Surrogate-model predictions

With ML-HSE06, we obtain for Sr substituting for Sn with a single N atom replacing O as its nearest neighbour in rutile SnO2 a binding energy, neutral complex from neutral partners of 1.58 eV. Calculations on the 1NN complex of Sb on the La sublattice with substitutional Mn on the La site in hexagonal La2O3 with ML-predicted HSE06 yield a E_B (neutral) of 0.48 eV.